Surrogate-model predictions

WC-type tantalum nitride (P-6m2, no. 187), vacancy-assisted diffusion of substitutional Sn on N sites; estimated r2SCAN meta-GGA; migration barrier 5.4 eV
zinc telluride, migration of the As interstitial, q = +2; ML-estimated HSE06 hybrid DFT; migration barrier 0.7 eV
monoclinic zirconia (P2_1/c, no. 14), migration of the Zn interstitial, q = 0; surrogate r2SCAN meta-GGA; migration barrier 2.1 eV
cadmium telluride, vacancy-assisted diffusion of substitutional Se on Te sites, q = -2; ML-estimated r2SCAN meta-GGA; migration barrier 2.03 eV
Si (Fd-3m), W migration by the vacancy mechanism, diamond-cubic, on Si's site, paired with a vacancy of Si, charge +1; ML-r2SCAN meta-GGA; migration barrier 1.96 eV
hexagonal lanthanum oxide (P-3m1, no. 164), migration of the Bi interstitial, q = +3; ML-predicted r2SCAN meta-GGA; migration barrier 1.43 eV
LiTaO3 (R3c), Se migration by the vacancy mechanism, rhombohedral, on O's site, paired with a vacancy of O, charge +2; ML-r2SCAN meta-GGA; migration barrier 2.35 eV
zinc-blende ZnS (F-43m, no. 216), migration of the F interstitial, q = +1; ML-estimated HSE06 hybrid DFT; migration barrier 1.8 eV
aluminum arsenide, migration of the Sb interstitial, q = +3; surrogate r2SCAN meta-GGA; migration barrier 1.68 eV
polar orthorhombic hafnium oxide (Pca2_1, no. 29), migration of the B interstitial, q = +1; ML-estimated r2SCAN meta-GGA; migration barrier 1.17 eV
germanium, migration of the Co interstitial, q = +3; ML-r2SCAN meta-GGA; migration barrier 0.7 eV
gallium nitride, migration of the Co interstitial, q = +3; surrogate r2SCAN meta-GGA; migration barrier 1.98 eV
diamond-cubic carbon (Fd-3m, no. 227), migration of the Fe interstitial, q = 0; ML-r2SCAN meta-GGA; migration barrier 1.28 eV
gallium antimonide, migration of the P interstitial, q = 0; ML-HSE06 hybrid DFT; migration barrier 0.65 eV
fluorite-type nickel disilicide (Fm-3m, no. 225), vacancy-assisted diffusion of substitutional Br on Si sites; surrogate r2SCAN meta-GGA; migration barrier 1.61 eV
β-gallium oxide (C2/m, no. 12), vacancy-assisted diffusion of substitutional Te on O sites, q = 0; ML-r2SCAN meta-GGA; migration barrier 3.83 eV
ZnO (P63mc), Se migration by the interstitial mechanism, wurtzite, charge +2; ML-HSE06 hybrid DFT; migration barrier 0.87 eV
GaP (F-43m), Mn migration by the interstitial mechanism, zinc-blende, charge +1; estimated r2SCAN meta-GGA; migration barrier 0.54 eV
SiC (F-43m), As migration by the vacancy mechanism, 3C, on C's site, paired with a vacancy of C, charge 0; ML-r2SCAN meta-GGA; migration barrier 4.81 eV
magnesium oxide, migration of the Re interstitial, q = +1; ML-predicted r2SCAN meta-GGA; migration barrier 1.23 eV
InP (F-43m), Ru migration by the interstitial mechanism, zinc-blende, charge +2; ML-HSE06 hybrid DFT; migration barrier 1.38 eV
corundum alumina (R-3c, no. 167), migration of the Sb interstitial, q = +1; estimated r2SCAN meta-GGA; migration barrier 2.07 eV
zinc-blende boron arsenide (F-43m, no. 216), vacancy-assisted diffusion of substitutional Na on B sites, q = -1; ML-predicted r2SCAN meta-GGA; migration barrier 3.77 eV
ordered crystalline IGZO (P2/m, no. 10), migration of the Ta interstitial, q = +4; surrogate r2SCAN meta-GGA; migration barrier 1.38 eV